Estimates for ideal, clean interfaces

an ε-Ni3N (11-21)/TiSi2 (001) (Fddd) stack was studied in estimated r2SCAN+rVV10, where its work of separation equals 4.22 J/m².
a hexagonal Ru (0001)/orthorhombic GeS (100) stack was studied in estimated r2SCAN+rVV10 (remark: this method failed a lab check: work of separation), where its work of separation equals 2.17 J/m².
Within estimated r2SCAN+rVV10, P-62m NaO(10-10) on P42/mnm MgF2(100) is found to have a work of separation of 0.92 J/m².
a cubic Pd3Sn (110)/orthorhombic KCuO2 (110) stack was studied in estimated r2SCAN+rVV10 (remark: this method failed a lab check: work of separation), where its work of separation equals 1.16 J/m².
a cubic TiW (110) [bcc (110)]/hexagonal Hf (10-10) stack was studied in estimated r2SCAN+rVV10, where its work of separation equals 4.09 J/m².
Within estimated r2SCAN+rVV10, Pt(001) on OsO2(110) (rutile structure) (remark: this method has passed no lab check, and failed one on pairs that react) is found to have a work of separation of 2.08 J/m².
Within estimated r2SCAN+rVV10, R-3 MgTiO3(0001) on P-3m1 Ge2Sb2Te5(0001) is found to have a work of separation of 0.4 J/m².
Within estimated r2SCAN+rVV10, a hexagonal Ti2AlC (0001)/rhombohedral CdCl2 (0001) stack (remark: this method failed a lab check: work of separation) is found to have a work of separation of 2.23 J/m².